Crystal & Method & Remark & Static dielectric constant \\
\hline
amorphous Sn65In35 oxide & ML-DFT (r2SCAN) & a learned potential made the glass & 15.2 \\
amorphous 59.4ZrO$_{2}$-36.5SiO$_{2}$-4.2Bi$_{2}$O$_{3}$ (mol%) & ML-DFT (r2SCAN) & a learned potential made the glass & 14.5 \\
amorphous Co90Ta10 oxide & ML-DFT (r2SCAN) & a learned potential made the glass & 14.5 \\
amorphous 40.2Ta$_{2}$O$_{5}$-30.8La$_{2}$O$_{3}$-29.1HfO$_{2}$ (mol%) & ML-DFT (r2SCAN) & a learned potential made the glass & 20.6 \\
amorphous Nb80Al20 oxide & ML-DFT (r2SCAN) & a learned potential made the glass & 18.7 \\
amorphous Si61B23Mg16 oxide & ML-DFT (r2SCAN) & a learned potential made the glass & 4.56 \\
amorphous Si93P6Al1 oxide & ML-DFT (r2SCAN) & a learned potential made the glass & 3.85 \\
amorphous As$_{3}$Ge$_{11}$Se$_{75}$Te$_{11}$ & ML-DFT (r2SCAN) & a learned potential made the glass & 10.6 \\
amorphous P$_{49}$Se$_{51}$ & ML-DFT (r2SCAN) & a learned potential made the glass & 8.6 \\
amorphous 79SnO$_{2}$-17SiO$_{2}$-4TeO$_{2}$ (mol%) & ML-DFT (r2SCAN) & a learned potential made the glass & 12.9 \\
amorphous 77.4HfO$_{2}$-7.5La$_{2}$O$_{3}$-8.6ZrO$_{2}$-6.5SiO$_{2}$ (mol%) & ML-DFT (r2SCAN) & a learned potential made the glass & 19.3 \\
amorphous Sr$_{0.51}$W$_{0.49}$O$_{0.754}$N$_{0.817}$ & ML-DFT (r2SCAN) & a learned potential made the glass & 12.7 \\